Surrogate-model predictions for possibly hypothetical materials (not first-principles results):

Calculations on a N substitutional on O (NO) in indium tantalate (No. 13) with ML-HSE06 hybrid DFT (remark: further charges may be stable) yield a (-/0) defect level above the top of the valence band of 2.29 eV.
With ML-HSE06 hybrid DFT, we obtain for C on As's site in PtSi3As2 (P1) (remark: further charges may be stable) a (-/0) defect level above the top of the valence band of 0.00 eV.
Calculations on a Co substitutional on Zr (CoZr) in zirconium oxide (No. 14) with ML-HSE06 hybrid DFT (remark: further charges may be stable) yield a (-/0) defect level above the top of the valence band of 0.96 eV.
Calculations on a Ge-on-Se antisite (GeSe) in GeSiSe4 (No. 120) with ML-HSE06 hybrid DFT (remark: further charges may be stable) yield a (-/0) defect level above the top of the valence band of 1.70 eV.
With ML-r2SCAN with HSE06 band edges, we obtain for a Cl substitutional on O (ClO) in YBS3O12 (No. 15) (remark: further charges may be stable) a (-/0) defect level above the top of the valence band of 3.77 eV.
With ML-HSE06 hybrid DFT, we obtain for a Br substitutional on Se (BrSe) in Pd3Ta2Se8 (No. 55) (remark: further charges may be stable) a (-/0) defect level above the top of the valence band of 1.21 eV.
Calculations on a C substitutional on O (CO) in WZn2O4 (No. 15) with ML-HSE06 hybrid DFT (remark: further charges may be stable) yield a (-/0) defect level above the top of the valence band of 0.39 eV.
With ML-HSE06 hybrid DFT, we obtain for Ta on Ho's site in RbHoSe2 (R-3m) (remark: further charges may be stable; 4f levels left out) a (-/0) defect level above the top of the valence band of 2.71 eV.
Calculations on a Ni substitutional on vanadium (Ni_V) in indium vanadate (No. 13) with ML-HSE06 hybrid DFT (remark: further charges may be stable) yield a (-/0) defect level above the top of the valence band of 1.14 eV.
Calculations on K vacancy in KZnP (P63/mmc) with ML-r2SCAN with HSE06 band edges (remark: further charges may be stable) yield a (-/0) defect level above the top of the valence band of 0.03 eV.
Calculations on the C vacancy (VC) in C4H7ClBr2Na2O4S (No. 74) with ML-HSE06 hybrid DFT (remark: further charges may be stable) yield a (-/0) defect level above the top of the valence band of 2.39 eV.
Calculations on the S vacancy (VS) in Ni4Th2Li4Se2S11 (No. 1) with ML-r2SCAN with HSE06 band edges (remark: further charges may be stable) yield a (-/0) defect level above the top of the valence band of 1.05 eV.